## Al$_{0.625}$Ga$_{0.375}$As$_{0.4375}$P$_{0.5625}$/Si$_{1-x}$Ge$_x$ (x = 0.78125) (substrate: GaAs(110))
ML-HSE06 + spin-orbit coupling results
remark: this method failed a lab check
hole barrier from the first layer into the second: -1.02 eV

## AlAs$_{1-x}$P$_x$ (x = 0.8125)/GaAs$_{1-x}$P$_x$ (x = 0.75) (substrate: GaP$_{0.9375}$Sb$_{0.0625}$(110))
ML-HSE06 + spin-orbit coupling results
remark: this method failed a lab check
hole barrier from the first layer into the second: -0.62 eV